| Formula | Symmetry | Case | Theory | Remark | Result |
|---|---|---|---|---|---|
| GaAs–In₀.₁₂₅Al₀.₅₆₂₅Ga₀.₃₁₂₅As₀.₇₅P₀.₂₅ heterointerface on GaAs(001) | - | - | ML-HSE06 with spin–orbit coupling | this method failed a lab check | band offset CBM(In₀.₁₂₅Al₀.₅₆₂₅Ga₀.₃₁₂₅As₀.₇₅P₀.₂₅) − CBM(GaAs) 0.24 eV |
| amorphous Hf55Li35B10 oxide | - | - | ML-r2SCAN+rVV10 | a learned potential made the glass | energy of formation ΔEf -3.30 eV/atom |
| SnTc₂O₈ | P3̄ | - | ML-r2SCAN | - | effective mass of holes 2.59 mₑ |
| Ga₅Ge₂Te₉₃ glass | - | - | an ML model of a learned potential | - | density 5.75 g/cm³ |
| (001)-oriented K₂SrCeSe₄ surface | P2/m | - | ML-r2SCAN+rVV10 | - | surface formation energy 0.47 J m⁻² |
| KBr(110) [Fm3̄m]/YScO₃(001) [Pnma] heterostructure | - | - | ML-r2SCAN+rVV10 with HSE06 band edges | - | band offset VBM(KBr) − VBM(YScO₃) -1.17 eV |
| PbGeO3 | P4mm | Pb migration by the vacancy mechanism, charge: 2, path: the easiest | ML-r2SCAN on a learned potential's paths | - | diffusion energy barrier 2.58 eV |
| CsRbSeO₄ | I4mm | - | ML-r2SCAN | - | E_form -1.47 eV/atom |
| (100)-oriented Ir₂GaV surface | P2₁ | - | ML-r2SCAN+rVV10 | - | work function 4.76 eV |
| TbBi2O4Br | P4/mmm | Cr on Bi's site | ML-r2SCAN with HSE06 band edges | further charges may be stable; 4f levels left out | (-1/0) thermodynamic transition level above the valence band edge 2.31 eV |
| CaNi₂Fe(AsO₄)₃ | Imma | Caᵢ migration, ion charge: 2, path: the easiest | ML-HSE06 on a learned potential's paths | - | diffusion energy barrier 0.30 eV |
| (0001)-oriented Pd₅As₃ surface | P3₁21 | - | ML-r2SCAN | - | work function 4.85 eV |
| LiBa₂NpO₆ | C2/m | - | ML-r2SCAN | - | estimated VBM–CBM gap 1.25 eV |
| Bi2O3 | P63mc | (10-11) surface | an ML model of the study of adsorption in HSE06+D4 (starting from r2SCAN's structures) | - | adsorption energy of fluorine from HSE06 with the D4 dispersion correction 0.82 eV |
| gallium in tungsten at 850 K | - | - | ML-r2SCAN | - | intergranular segregation free energy -0.97 eV |
| amorphous As19Ga27S54 | - | - | an ML model of a learned potential | - | density 3.35 g/cm³ |
| Cu₃Au(111)/ScB₂(101̄1) (aluminium diboride structure) interface | - | - | ML-r2SCAN+rVV10 | this method failed a lab check | work of separation 2.89 J m⁻² |
| (105)-oriented PdZn₂ surface | I4/mmm | - | ML-r2SCAN | - | work function 4.43 eV |
| (112)-oriented Lu₃BiO₂ surface | Immm | - | ML-r2SCAN | - | surface formation energy 0.65 J m⁻² |
| In₂O₃(100) [Ia3̄]/BaNiF₆(101̄0) [R3̄m] stack | - | - | ML-r2SCAN+rVV10 | this method failed a lab check | work of separation 0.91 J m⁻² |
| LaPd₂In | P6₃/mmc | neutral vacant La site, La-rich limit | ML-r2SCAN | - | E_f 3.98 eV |
| ZnS(110) [F4̄3m]/BaZnF₄(010) [Cmc2₁] stack | - | - | ML-r2SCAN+rVV10 | this method failed a lab check | work of separation 0.55 J m⁻² |
| Pb(111)/OsB₂(210) (ruthenium diboride structure) interface | - | - | ML-r2SCAN+rVV10 | this method failed a lab check | work of separation 1.60 J m⁻² |
| BaMg₂BiSb | P3m1 | - | ML-r2SCAN+rVV10 | - | effective mass of holes 0.45 mₑ |
| Ba18Ce4Ir3Ru6Pt3 | I4122 | - | ML-r2SCAN | - | plasma energy ħω_p 1.45 eV |
| Sb(011̄2)–1L WS₂ interface | - | - | ML-r2SCAN+rVV10 with HSE06 band edges | this method failed a lab check | barrier height ΦBn 0.52 eV |
| (101̄0)-oriented SrRh₂Se₄ surface | P6̄ | - | ML-r2SCAN+rVV10 | - | ionisation energy 4.61 eV |
| CuCdSeS | R3m | - | ML-r2SCAN | - | plasma energy ħω_p 3.41 eV |
| CrHfTiO7 | C2 | - | ML-HSE06 | - | high-frequency relative permittivity 4.17 |
| CsSrTaSe₄ | P2₁/m | - | ML-r2SCAN+rVV10 | - | electron band mass 1.31 mₑ |
| R-3m RbYS2(0001) on P-3m1 BaMg2P2(0001) | - | - | ML-r2SCAN+rVV10 with HSE06 band edges | - | band offset VBM(RbYS₂) − VBM(BaMg₂P₂) 1.15 eV |
| K5AlW6O22 | C2 | - | ML-r2SCAN | without LO-TO splitting | highest Γ-point phonon frequency 998 cm^-1 |